BiSb3Te6 (Cm)
functional: ML-r²SCAN and r²SCAN+rVV10
electronic permittivity: 31.4

BaCaCdO3 (C2/m)
functional: ML-HSE
electronic permittivity: 3.98

MnPd2O6 (P-31m)
functional: ML-r²SCAN
electronic permittivity by r2SCAN: 9.0

ScCd3P3 (P63/mmc)
functional: ML-HSE
electronic permittivity: 11.8

Be4MnS5 (R3m)
functional: ML-r²SCAN and HSE06
electronic permittivity: 5.00

RbReO4 (Pnma)
functional: ML-r²SCAN
electronic permittivity by r2SCAN: 2.55

SrCa2AlN3 (Pnnm)
functional: ML-r²SCAN
electronic permittivity by r2SCAN: 5.25

Ca7NbSi2N9 (P21/m)
functional: ML-r²SCAN
electronic permittivity: 5.24

Ba3SiS5 (Pnma)
functional: ML-r²SCAN
electronic permittivity: 4.68

CrCl2F (Immm)
functional: ML-r²SCAN
electronic permittivity by r2SCAN: 3.64

CdPa2O6 (C2/m)
functional: ML-r²SCAN
electronic permittivity by r2SCAN: 4.94

Rb2PO3F (C2/c)
functional: ML-r²SCAN
electronic permittivity: 2.21